Estimates, from a fitted model

# ML-estimated Debye temperature Θ_D [K]; ML-estimated melting point [K]; ML-estimated rigidity [GPa]; ML-estimated volume modulus [GPa]
Zn4Cr2Ge5, 360 934 61 93
Nd2ErCl3O3, 310 1698 43 86
Ba2TiMoO6, 510 2222 90 170
GeRhW, 330 1745 80 237
SrRuTeO6, 360 1479 40 92
double perovskite Sr2NiIrO6 (P21/c, no. 14), 330 1668 43 143
trigonal Sr3Ta2ZnO9 (P-3m1, no. 164), 360 2073 65 149
BaCu3Ru4O12, 470 1503 76 218
SiGa0.26N0.74, 660 1657 90 114
SiCO4, 450 868 24 26.7
CeGdZn, 170 1034 20 38.8
TaZn2, 360 1604 90 165
FePt0.84B0.16, 310 1597 78 223
AgYS2, 240 1456 22 61
Nb6ZnB, 370 1897 90 190
Ca2Ti2Bi2O, 220 1571 34 64
Cr1.89Fe0.11GeRh, 400 1541 74 171
Ni2AgTe4, 190 1001 21 67
tetragonal KFe2Sb2 (I4/mmm, no. 139), 190 1177 16 34.3
Ir0.85Pt0.15Te2, 200 1484 37 81
Eu0.05Yb0.95TlAu4, 140 1201 26 100
Er0.7La0.3, 170 1444 21 39.6
Au2Pt, 200 1518 44 209
HoReCl (Ima2), 210 1809 35 82
WLa2, 150 1319 20 48.2
NiSiRh, 410 1558 80 211
EuOs4As12, 330 1614 76 139
EuIn3Pd2, 220 1375 37 83
RbBrCl4, 130 363 4.3 9.7
PrNi2Bi2, 190 1366 28 82
NaOsN2, 440 1396 90 154
Ta2Pt3, 290 2429 100 255